Estimated by a model fitted to DFT

compound	functional	remark	work of separation [J/m²]
Ti3Se4(10-10) [P63/m] on top of Ru7B3(10-10) [P63mc]	estimated r2SCAN+rVV10	-	3
Co2MnSn(111) [Fm-3m] on top of Cu2CdSiS4(010) [Pmn21]	estimated r2SCAN+rVV10	this method failed a lab check: work of separation	1.9
P21/m MoTe2(001) on P42/nmc ZrO2(101)	estimated r2SCAN+rVV10	this method failed a lab check: work of separation	0.5
MoO2(010) [P21/c] on top of PtF4(010) [Fdd2]	estimated r2SCAN+rVV10	this method failed a lab check: work of separation	1.7
VSi-terminated V3Si(001) covered by CuPd(110)	estimated r2SCAN+rVV10	this method has passed no lab check, and failed one on pairs that react	4.3
RuAl(100) [Pm-3m] on top of BaO2(001) [I4/mmm]	estimated r2SCAN+rVV10	this method failed a lab check: work of separation	3.6
YNi2(100) [Fd-3m] on top of ZrO2(001) [P42/nmc]	estimated r2SCAN+rVV10	this method failed a lab check: work of separation	2.4
P-3m1 Ta2C(10-10) on Pm-3m TbZn(100)	estimated r2SCAN+rVV10	-	4.3
Fe(100) [Im-3m] on top of BaZnOS(110) [Cmcm]	estimated r2SCAN+rVV10	this method failed a lab check: work of separation	1.6
Fm-3m Ir(100) on Fm-3m PtIn2(111)	estimated r2SCAN+rVV10	-	3.1
LiZnN(110) [F-43m] on top of TiS3(10-1) [P21/m]	estimated r2SCAN+rVV10	-	1.4
TaO2(110) [P42/mnm] on top of ZnAl2S4(100) [Fd-3m]	estimated r2SCAN+rVV10	this method failed a lab check: work of separation	1.5
P42/nmc HfO2(101) on P63mc ZnO(10-10)	estimated r2SCAN+rVV10	-	1.4
Ru4Si3(001) [Pnma] on top of W(110) [Im-3m]	estimated r2SCAN+rVV10	-	5
CoPt(100) [P4/mmm] on top of Sn(100) [I41/amd]	estimated r2SCAN+rVV10	-	3.3
Li3PO4(010) covered by Fe(110)	estimated r2SCAN+rVV10	this method failed a lab check: a work of adhesion's change between two substrates	0.8
RbI(100) [Fm-3m] on top of LaCuO2(01-12) [R-3m]	estimated r2SCAN+rVV10	-	0.4
TaB(001) [Cmcm] on top of Cu6Sn5(110) [C2/c]	estimated r2SCAN+rVV10	-	3.2
Pnma NiSi(011) on Pmn21 Cu2HgSiSe4(010)	estimated r2SCAN+rVV10	this method failed a lab check: work of separation	0.9
F-43m InP(111)A on P-3m1 Nd2O2S(0001)	estimated r2SCAN+rVV10	-	1
Pbam Y4C5(010) on C2/m MgV2O6(001)	estimated r2SCAN+rVV10	this method failed a lab check: work of separation	2.7
Nb5Si3(100) [I4/mcm] on top of HfO2(001) [P42/nmc]	estimated r2SCAN+rVV10	this method failed a lab check: work of separation	2.1
Fm-3m RbF(100) on P42/nmc HfO2(100)	estimated r2SCAN+rVV10	-	1
Cr3C2(001) [Pnma] on top of WO3(001) [P4/nmm]	estimated r2SCAN+rVV10	this method failed a lab check: work of separation	1.8